Surrogate-model predictions

{"formula": "Si", "case": "interstitial Au atoms with charge -1, diamond-cubic", "xc": "estimated r2SCAN", "migration enthalpy [eV]": 0.59}
{"formula": "monoclinic HfO2", "case": "As atom occupying a Hf site paired with substitutional F on the O sublattice", "xc": "ML-predicted HSE06", "remark": "shallow levels aren't counted", "thermodynamic charge transition level (-2/-4) from the valence band [eV]": 5.41}
{"formula": "ZnSe", "case": "Mn_int in the +2 charge state, zinc-blende", "xc": "ML-estimated r2SCAN", "migration barrier [eV]": 0.58}
{"formula": "β-Si3N4", "case": "Hf on the Si sublattice and the Sn_Si substitutional defect side by side", "xc": "ML-predicted HSE06", "remark": "shallow levels aren't counted", "ε(0/-2) referenced to the valence band edge [eV]": 3.99}
{"formula": "cubic diamond (C)", "case": "Pt on C's site next to interstitial N", "xc": "ML-predicted HSE06", "binding energy with the Fermi level at the conduction band's bottom [eV]": 0.96}
{"formula": "wurtzite ZnO", "sg": "P63mc", "case": "complex of beryllium on the zinc site and silicon substituting for zinc", "xc": "ML-estimated HSE06", "complex binding energy for total charge +2 [eV]": 0.03}
{"formula": "tetragonal SrTiO3", "sg": "I4/mcm", "case": "Re_Sr-Re_Ti pair", "xc": "estimated HSE06", "binding energy with the Fermi level at the conduction band's bottom [eV]": 0.8}
{"formula": "zinc-blende GaP", "sg": "F-43m", "case": "Se_P-Sn_Ga pair", "xc": "surrogate HSE06", "complex binding energy, Se_P(+1) + Sn_Ga(+1) → Se_P–Sn_Ga(+2) [eV]": -0.57}
{"formula": "crystalline InGaZnO4, with Ga and Zn ordered in rows", "case": "single Li atom replacing Zn as a nearest neighbour of the Sc-on-Zn substitution", "xc": "surrogate HSE06", "remark": "shallow levels aren't counted", "+1/0 thermodynamic level (from VBM) [eV]": 0.23}
{"formula": "monoclinic Ga2O3", "case": "extra, interstitial Be atom beside Sn at a Ga site", "xc": "ML-HSE06", "binding energy at E_F = the conduction band's bottom [eV]": 0.29}
{"formula": "In0.5Ga0.5As, with In and Ga in alternate (001) planes (the real alloy is mostly random)", "case": "Sn atom occupying an In site paired with Zr replacing an In atom", "xc": "ML-estimated HSE06", "pair binding energy for a Fermi level at the conduction band's bottom [eV]": -0.27}
{"formula": "2H-WS2", "sg": "P63/mmc", "case": "Te substituting for S as a nearest neighbour of one Se atom in place of a host S atom", "xc": "ML-predicted HSE06", "binding energy (positive if they attract) (Fermi level at the valence band's top) [eV]": -0.11}
{"formula": "α-quartz SiO2", "case": "Na at a site normally held by Si next to Zr on the Si sublattice", "xc": "ML-HSE06", "remark": "shallow levels aren't counted", "ε(0/-1) above the valence band maximum [eV]": 1.77}
{"formula": "Y2O3", "sg": "Ia-3", "case": "diffusing Nb interstitials carrying total charge +2, bixbyite", "xc": "surrogate r2SCAN", "migration barrier [eV]": 2.01}
{"formula": "zinc-blende ZnTe", "case": "Ge(i) carrying total charge +4", "xc": "ML-r2SCAN", "kinetic barrier to long-range diffusion [eV]": 1.36}
{"formula": "hexagonal La2O3", "case": "first-neighbour pair formed by the Hf_La substitutional defect and a single Hf atom replacing La", "xc": "ML-predicted HSE06", "binding energy (positive if they attract) (Hf_La(-1) + Hf_La(+1) → Hf_La–Hf_La(0)) [eV]": 0.5}
{"formula": "wurtzite GaN", "sg": "P63mc", "case": "C_Ga-Cr_i pair", "xc": "surrogate HSE06", "remark": "shallow levels aren't counted", "thermodynamic +3/+2 level above the valence band [eV]": 1.26}
{"formula": "corundum (Al2O3)", "case": "complex of a single Be interstitial and the C-on-O substitution at nearest-neighbour separation", "xc": "ML-estimated HSE06", "remark": "shallow levels aren't counted", "+8/+6 thermodynamic level (from VBM) [eV]": 0.65}
{"formula": "rock-salt MgO", "case": "sulfur at an oxygen site paired with zirconium substituting for magnesium", "xc": "surrogate HSE06", "pair binding energy for a Fermi level at the conduction band's bottom [eV]": 0.42}
{"formula": "fluorite CaF2", "case": "Se interstitial carrying total charge +2", "xc": "ML-predicted r2SCAN", "hopping barrier for long-range diffusion [eV]": 1.43}
{"formula": "monoclinic ZrO2", "sg": "P21/c", "case": "one In atom in place of a host Zr atom and one N atom in place of a host O atom on neighbouring sites", "xc": "ML-predicted HSE06", "remark": "shallow levels aren't counted", "E(+4/+3) − E_VBM [eV]": 1.01}
{"formula": "2H-MoS2", "sg": "P63/mmc", "case": "complex of hafnium substituting for molybdenum and a nitrogen atom at an interstitial site", "xc": "surrogate HSE06", "binding energy (positive if they attract) (Hf_Mo(-1) + N_i(+1) → Hf_Mo–N_i(0)) [eV]": 1.12}
{"formula": "rutile SnO2", "case": "bromine in place of one oxygen atom next to interstitial lithium", "xc": "ML-estimated HSE06", "binding energy with the Fermi level at the valence band's top [eV]": -0.63}
{"formula": "cubic In2O3", "case": "extra, interstitial Cu atom beside W replacing an In atom", "xc": "ML-HSE06", "remark": "shallow levels aren't counted", "ε(+4/+3) − E_V [eV]": 2.09}
{"formula": "Si2N2O", "case": "Pt on interstitial sites carrying total charge +1, orthorhombic", "xc": "ML-predicted HSE06", "long-range migration barrier [eV]": 0.65}
{"formula": "h-BN", "sg": "P63/mmc", "case": "W substituting for B with a single Hf atom replacing B as its nearest neighbour", "xc": "ML-HSE06", "remark": "shallow levels aren't counted", "transition level below conduction band (+3/+2) [eV]": 4.75}
{"formula": "SnO", "sg": "P4/nmm", "case": "mobile interstitial Pd in charge state +2, tetragonal", "xc": "estimated r2SCAN", "activation energy for migration [eV]": 0.85}
{"formula": "Ge-I", "case": "Na_i interstitial beside substitutional As on the Ge sublattice", "xc": "surrogate HSE06", "neutral binding energy [eV]": 0.11}
{"formula": "4H-SiC", "case": "Mg on C's site next to Pt on Si's site", "xc": "ML-HSE06", "pair binding energy (Mg_C(-1) + Pt_Si(0) → Mg_C–Pt_Si(-1)) [eV]": 2.08}
{"formula": "anatase TiO2", "case": "Ta_Ti-V_Ti pair, q = -3", "xc": "ML-estimated r2SCAN", "migration barrier [eV]": 2.77}
{"formula": "cubic Sc2O3", "sg": "Ia-3", "case": "zinc substituting for scandium paired with a lithium interstitial", "xc": "ML-predicted HSE06", "binding energy evaluated at mid-gap [eV]": 0.83}
{"formula": "hafnon (HfSiO4)", "case": "nearest-neighbour pair of the C-on-Hf substitution and one P atom in place of a host Si atom", "xc": "ML-estimated HSE06", "remark": "shallow levels aren't counted", "depth of the -1/-3 level below the CBM [eV]": 1.7}